Surrogate-model predictions

Sr(111) on Ga-terminated Ti2GaC(0001)
functional: estimated r2SCAN+rVV10
remark: this method has passed no lab check, and failed one on pairs that react
ideal work of separation (W_sep): 1.82 J m⁻²

inverse perovskite Ti3AlN(100) grown on CsCl-type TbMg(100)
functional: estimated r2SCAN+rVV10
separation work: 2.51 J m⁻²

cubic RbI(110) grown on t-ZrO2(100)
functional: estimated r2SCAN+rVV10
separation work: 0.5 J m⁻²

hexagonal Nb4AlC3(0001) grown on cubic NaCl(110)
functional: estimated r2SCAN+rVV10
remark: this method failed a lab check: work of separation
separation work: 0.62 J m⁻²

α-Tl(10-11) grown on trigonal Mg3Sb2(10-11)
functional: estimated r2SCAN+rVV10
remark: this method failed a lab check: work of separation
separation work: 0.63 J m⁻²

Ru(0001) on α-cristobalite-structured SiO2(001)
functional: estimated r2SCAN+rVV10
remark: this method failed a lab check: a work of adhesion's change between two substrates
ideal work of separation (W_sep): 2.11 J m⁻²

C2/m TaSb2(001) on Fm-3m LuS(100)
functional: estimated r2SCAN+rVV10
separation work: 1.84 J m⁻²

trigonal Ho2O2Se(0001) grown on cubic Rb2Te(111)
functional: estimated r2SCAN+rVV10
separation work: 0.18 J m⁻²

rhombohedral double perovskite Ba2BiSbO6(01-12) grown on orthorhombic Sr3As4(110)
functional: estimated r2SCAN+rVV10
separation work: 1.09 J m⁻²

tetragonal Hf2Si(101) grown on cubic VN(100)
functional: estimated r2SCAN+rVV10
separation work: 2.46 J m⁻²

P63/mmc Pt2Si3(0001) on Pnma BaCu2S2(101)
functional: estimated r2SCAN+rVV10
remark: this method failed a lab check: work of separation
separation work: 1.45 J m⁻²

Pm-3m TmAu(111) on Fm-3m Al(111)
functional: estimated r2SCAN+rVV10
separation work: 2.43 J m⁻²

P63/mmc Ta2GaC(0001) on Pm-3m VRh3(100)
functional: estimated r2SCAN+rVV10
separation work: 6.07 J m⁻²

Au(001) on WO3(010)
functional: estimated r2SCAN+rVV10
remark: this method failed a lab check: a work of adhesion's change between two substrates
ideal work of separation (W_sep): 0.42 J m⁻²

TiAl(101) on WO3(001)
functional: estimated r2SCAN+rVV10
remark: this method failed a lab check: a work of adhesion's change between two substrates
ideal work of separation (W_sep): 2.29 J m⁻²

β-Co(100) grown on orthorhombic SrSnO3(010)
functional: estimated r2SCAN+rVV10
remark: this method failed a lab check: work of separation
separation work: 2.22 J m⁻²

rhombohedral Bi(01-12) grown on tetragonal Ta2B(101)
functional: estimated r2SCAN+rVV10
separation work: 2.5 J m⁻²

cubic Ir(111) grown on monoclinic ZnV2O6(001)
functional: estimated r2SCAN+rVV10
remark: this method failed a lab check: work of separation
separation work: 1.3 J m⁻²

cubic Ni3Ge(110) grown on cubic CaO(100)
functional: estimated r2SCAN+rVV10
remark: this method failed a lab check: work of separation
separation work: 1.99 J m⁻²

orthorhombic CaSnO3(100) grown on cubic Si(100)
functional: estimated r2SCAN+rVV10
separation work: 2.33 J m⁻²

tetragonal Sn(101) grown on monoclinic As2Te3(201)
functional: estimated r2SCAN+rVV10
remark: this method failed a lab check: work of separation
separation work: 0.42 J m⁻²

Im-3m W(100) on I4/mcm Cr5B3(101)
functional: estimated r2SCAN+rVV10
separation work: 6.12 J m⁻²

Pnma Ir2Si(001) on Pnma Cr3C(011)
functional: estimated r2SCAN+rVV10
separation work: 5.03 J m⁻²

Ama2 Sr2SnS4(010) on P21/c As2S3(010)
functional: estimated r2SCAN+rVV10
separation work: 0.38 J m⁻²

hexagonal WSe2(0001) grown on orthorhombic InGaN2(010) [wurtzite (10-10)]
functional: estimated r2SCAN+rVV10
separation work: 0.67 J m⁻²

P63/mmc Ti(10-11) on Fm-3m LaN(100)
functional: estimated r2SCAN+rVV10
remark: this method failed a lab check: work of separation
separation work: 2.42 J m⁻²

hexagonal Co(0001) grown on tetragonal PdS(001)
functional: estimated r2SCAN+rVV10
remark: this method failed a lab check: work of separation
separation work: 2.66 J m⁻²

tetragonal Pt2Si(100) grown on orthorhombic Sr3As4(110)
functional: estimated r2SCAN+rVV10
remark: this method failed a lab check: work of separation
separation work: 1.68 J m⁻²

hexagonal Mg(10-11) grown on CrB-type NiB(010)
functional: estimated r2SCAN+rVV10
separation work: 2.7 J m⁻²

CrB-type TaB(010) grown on cubic CoSi2(111)
functional: estimated r2SCAN+rVV10
separation work: 4.76 J m⁻²

Pm-3m ErMg(100) on P-3m1 Hf2N2S(0001)
functional: estimated r2SCAN+rVV10
remark: this method failed a lab check: work of separation
separation work: 2.56 J m⁻²

Cmcm Nb2B3(010) on Pnma Co2Si(101)
functional: estimated r2SCAN+rVV10
separation work: 4.93 J m⁻²